Machine-learning estimates, not calculations

## orthorhombic Nb2C(100) on top of chalcopyrite MgGeAs2(001)
estimated r2SCAN+rVV10 results
remark: this method failed a lab check: work of separation
work of separation: 2.5 J/m²

## P4/mmm CoPt(001) on Fd-3m Si(110)
estimated r2SCAN+rVV10 results
remark: this method failed a lab check: work of separation
work of separation: 4.69 J/m²

## orthorhombic W2C(111) on top of hexagonal NbN(10-11)
estimated r2SCAN+rVV10 results
work of separation: 4.39 J/m²

## fluorite-type NiSi2(110) on top of cubic YIr2(111)
estimated r2SCAN+rVV10 results
work of separation: 3.44 J/m²

## cubic V3Sb(100) on top of tetragonal MoSi2(001)
estimated r2SCAN+rVV10 results
work of separation: 3.53 J/m²

## cubic Ni3Ge(100) on top of rock-salt PaAs(100)
estimated r2SCAN+rVV10 results
work of separation: 4.1 J/m²

## rutile IrO2(100) on top of chalcopyrite AgGaTe2(101)
estimated r2SCAN+rVV10 results
remark: this method failed a lab check: work of separation
work of separation: 1.48 J/m²

## ZrSi2-type HfGe2(001) on top of monoclinic As2Te3(001)
estimated r2SCAN+rVV10 results
remark: this method failed a lab check: work of separation
work of separation: 1.08 J/m²

## cubic LaMg(110) on top of monoclinic La2Si2O7(011)
estimated r2SCAN+rVV10 results
remark: this method failed a lab check: work of separation
work of separation: 1.48 J/m²

## cubic CsCl(110) on top of tetragonal La2O2Te(103)
estimated r2SCAN+rVV10 results
work of separation: 0.45 J/m²

## cubic NbO(110) on top of trigonal Zr5Te6(10-11)
estimated r2SCAN+rVV10 results
work of separation: 1.72 J/m²

## α-Pt2Si(101) on top of hcp Er(10-11)
estimated r2SCAN+rVV10 results
work of separation: 3.97 J/m²

## Cu3Au(111) bonded to ZrN(110) (rock salt type)
estimated r2SCAN+rVV10 results
remark: this method has passed no lab check, and failed one on pairs that react
work of separation: 2.76 J/m²

## orthorhombic FeAl6(001) on top of cubic Nb3Pt(111)
estimated r2SCAN+rVV10 results
work of separation: 4.29 J/m²

## rutile IrO2(110) on top of fluorite-type NiSi2(110)
estimated r2SCAN+rVV10 results
work of separation: 2.79 J/m²

## Pb(111) bonded to Ca-terminated CaZrO3(010) (orthorhombic perovskite type)
estimated r2SCAN+rVV10 results
remark: this method failed a lab check: a work of adhesion's change between two substrates
work of separation: 0.56 J/m²

## P-3m1 CaI2(0001) on R-3m KTbS2(10-14)
estimated r2SCAN+rVV10 results
work of separation: 0.2 J/m²

## cubic LaCd(100) on top of cubic Fe4N(111)
estimated r2SCAN+rVV10 results
work of separation: 3 J/m²

## Fm-3m PbTe(110) on F-43m DyNiSb(110)
estimated r2SCAN+rVV10 results
work of separation: 1.54 J/m²

## monoclinic Pt3Si(11-1) on top of cubic ScSb(100)
estimated r2SCAN+rVV10 results
work of separation: 2.36 J/m²

## cubic ScB12(111) on top of orthorhombic MoO3(100)
estimated r2SCAN+rVV10 results
remark: this method failed a lab check: work of separation
work of separation: 1.87 J/m²

## Al(001) bonded to Si-terminated La2SiO5(010) (X1 oxyorthosilicate type)
estimated r2SCAN+rVV10 results
remark: this method failed a lab check: a work of adhesion's change between two substrates
work of separation: 0.95 J/m²

## Pm-3n Cr3Si(111) on P-3m1 SrMg2Sb2(0001)
estimated r2SCAN+rVV10 results
remark: this method failed a lab check: work of separation
work of separation: 2.02 J/m²

## P4/nmm ZrS(001) on Pm-3m PdCu3(100)
estimated r2SCAN+rVV10 results
work of separation: 1.78 J/m²

## CrB-type NiB(110) on top of trigonal NiTe2(0001)
estimated r2SCAN+rVV10 results
work of separation: 1.69 J/m²

## fcc Pt(111) on top of monoclinic HgCdO2(010)
estimated r2SCAN+rVV10 results
remark: this method failed a lab check: work of separation
work of separation: 1.44 J/m²

## cubic Ir(111) on top of cubic Pd16S7(110)
estimated r2SCAN+rVV10 results
work of separation: 3.25 J/m²

## hexagonal Zr5Si3(0001) on top of orthorhombic ScGe(001)
estimated r2SCAN+rVV10 results
work of separation: 2.43 J/m²

## hexagonal Hf(10-11) on top of rhombohedral YOF(0001)
estimated r2SCAN+rVV10 results
remark: this method failed a lab check: work of separation
work of separation: 0.93 J/m²

## cubic Fe(110) on top of tetragonal PtS(110)
estimated r2SCAN+rVV10 results
remark: this method failed a lab check: work of separation
work of separation: 2.98 J/m²

## orthorhombic Cr3C2(100) on top of rhombohedral MoS2(0001)
estimated r2SCAN+rVV10 results
remark: this method failed a lab check: work of separation
work of separation: 1.76 J/m²

## hexagonal AuSn(0001) on top of orthorhombic AuSn4(001)
estimated r2SCAN+rVV10 results
work of separation: 1.57 J/m²